Surrogate-model predictions

With ML-predicted HSE06, we obtain for the complex formed by a Sb substitutional on Zr and a Cu substitutional on Hf in monoclinic ordered Hf0.5Zr0.5O2 (Pc, no. 7) (ordered alloy) (remark: shallow levels aren't counted) a (2+/+) thermodynamic transition level below the conduction band edge of 5.12 eV. Calculations on P on Mg's site next to interstitial Ni in MgO (Fm-3m) with ML-predicted HSE06 (remark: shallow levels aren't counted) yield a (+/0) thermodynamic transition level below the conduction band edge of 1.56 eV. With surrogate HSE06, we obtain for O on P's site next to interstitial Na in zinc-blende InP (F-43m) (remark: shallow levels aren't counted) a (2+/+) thermodynamic transition level below the conduction band edge of 0.59 eV. With ML-predicted HSE06, we obtain for the complex formed by a Ge substitutional on Si and a Co substitutional on Si in 4H-silicon carbide (P63mc, no. 186) (remark: shallow levels aren't counted) a (+/0) thermodynamic transition level below the conduction band edge of 2.51 eV. With ML-estimated HSE06, we obtain for the complex formed by a Zn substitutional on W and a Mo substitutional on W in 2H-tungsten diselenide (P63/mmc, no. 194) (remark: shallow levels aren't counted) a (2−/3−) thermodynamic transition level below the conduction band edge of 0.25 eV. Calculations on the complex formed by a Cl interstitial defect and a Be interstitial defect in m-zirconium dioxide with ML-HSE06 (remark: shallow levels aren't counted) yield a (3+/2+) thermodynamic transition level below the conduction band edge of 3.16 eV. With ML-HSE06, we obtain for the complex formed by a Te substitutional on O and a C substitutional on Si in low quartz (silicon dioxide) (remark: shallow levels aren't counted) a (2+/+) thermodynamic transition level below the conduction band edge of 6.3 eV. With surrogate HSE06, we obtain for the complex formed by a La substitutional on Si and a B substitutional on Si in zircon-type hafnium orthosilicate (remark: shallow levels aren't counted) a (−/2−) thermodynamic transition level below the conduction band edge of 4.9 eV.